A fitted model's guesses for known or invented materials (not first-principles results)

Q: What does ML-r2SCAN give for the (1 2 0) surface of LaHfSi2Ni8Ir3 in #31?
A: The surface energy is 2.08 J/m2.

Task: estimate the ML-r2SCAN+rVV10 result for the MgSiO$_{3}$ (130) surface in Cmcm.
Answer: surface energy 1.17 J/m2

Task: estimate the ML-r2SCAN result for the (001) surface of RbIr2Cu2 in I4/mmm.
Answer: surface energy 0.30 J/m2

Task: estimate the ML-r2SCAN result for the Li$_{2}$Cl$_{2}$Ga$_{15}$ (01$\bar{1}$1) surface in R$\bar{3}$m.
Answer: surface energy 0.53 J/m2

Q: What does ML-r2SCAN give for the Y$_{2}$Au$_{4}$Zn$_{3}$Al (112) surface in P$\bar{4}$m2?
A: The surface energy is 1.10 J/m2.

Q: What does ML-r2SCAN give for the Cs$_{2}$PtU$_{3}$O$_{12}$ (010) surface in P$\bar{1}$?
A: The surface energy is 0.47 J/m2.

Q: What does ML-r2SCAN give for the Ca$_{2}$Pd$_{6}$As$_{3}$ (11$\bar{2}$1) surface in P$\bar{6}$2m?
A: The surface energy is 1.00 J/m2.

Task: estimate the ML-r2SCAN result for the Zr$_{4}$Bi$_{5}$As (110) surface in Cmcm.
Answer: surface energy 0.65 J/m2

Task: estimate the ML-r2SCAN result for the HfNb$_{3}$C$_{2}$ (02$\bar{2}$1) surface in R$\bar{3}$m.
Answer: surface energy 2.49 J/m2

Q: What does ML-r2SCAN give for a (110)-oriented surface of Cs2TlGdCl6 (cesium thallium gadolinium chloride) in P21?
A: The surface energy is 0.14 J/m2.

Task: estimate the ML-r2SCAN result for the W$_{2}$Rh$_{9}$Pt (103) surface in P4/mmm.
Answer: surface energy 2.62 J/m2

Q: What does ML-r2SCAN give for the Hf$_{35}$ReC$_{18}$ (010) surface in Cm?
A: The surface energy is 2.36 J/m2.

Q: What does ML-r2SCAN+rVV10 give for the BaAg$_{2}$PbSe$_{2}$S$_{2}$ (21$\bar{2}$) surface in P$\bar{1}$?
A: The surface energy is 0.46 J/m2.

Task: estimate the ML-r2SCAN result for the Ag$_{4}$In$_{4}$(TeO$_{4}$)(CrO$_{4}$)$_{7}$ (20$\bar{1}$) surface in Cm.
Answer: surface energy 0.34 J/m2

Q: What does ML-r2SCAN give for the Y$_{2}$TaCo$_{9}$ (001) surface in P4/mmm?
A: The surface energy is 1.40 J/m2.

Q: What does ML-r2SCAN+rVV10 give for the PdCrSe$_{3}$ (10$\bar{4}$) surface in P2$_{1}$/m?
A: The surface energy is 0.57 J/m2.